Machine-learning estimates, not calculations

Q: What does ML-predicted HSE06 hybrid DFT give for a pair made of Au at the C position and P at the Si position in 3C-SiC (F-43m) (remark: shallow levels aren't counted)?
A: The double acceptor level (-1/-2) above Ev is 1.88 eV.

Q: What does surrogate HSE06 hybrid DFT give for a pair made of Li at the Ga position and a Ga vacancy in GaN (remark: shallow levels aren't counted)?
A: The triple acceptor level (-2/-3) above Ev is 2.37 eV.

Q: What does ML-HSE06 hybrid DFT give for a pair made of a F interstitial and a K interstitial in low quartz (SiO2) (remark: shallow levels aren't counted)?
A: The donor level (+1/0) above Ev is 0.93 eV.

Task: estimate the surrogate HSE06 hybrid DFT result for a pair made of Ga at the Al position and an O interstitial in AlN (remark: shallow levels aren't counted).
Answer: donor level (+1/0) above Ev 0.5 eV

Q: What does estimated HSE06 hybrid DFT give for a pair made of a C interstitial and a vanadium interstitial in Si (remark: shallow levels aren't counted)?
A: The acceptor ionization energy (0/-1) is 1.06 eV.

Q: What does surrogate HSE06 hybrid DFT give for a pair made of Y at the Al position and a Co interstitial in sapphire (Al2O3) (remark: shallow levels aren't counted)?
A: The acceptor ionization energy (0/-1) is 7.03 eV.

Task: estimate the estimated HSE06 hybrid DFT result for a pair made of In at the Hf position and Te at the O position in monoclinic HfO2 (remark: shallow levels aren't counted).
Answer: transition level (+7/+5) above Ev 0.46 eV

Task: estimate the estimated HSE06 hybrid DFT result for a pair made of W at the Ga position and Zr at the Ga position in monoclinic Ga2O3 (remark: shallow levels aren't counted).
Answer: triple donor level (+3/+2) above Ev 2.04 eV

Task: estimate the surrogate HSE06 hybrid DFT result for a pair made of Si at the Zr position and Sr at the Zr position in HfZrO4 (Pc) (modeled as an ordered alloy) (remark: shallow levels aren't counted).
Answer: transition level (0/-2) above Ev 1.61 eV

Task: estimate the surrogate HSE06 hybrid DFT result for Al on Si's site next to Be on Si's site in HfSiO4 (I41/amd) (remark: shallow levels aren't counted).
Answer: acceptor ionization energy (0/-1) 1.16 eV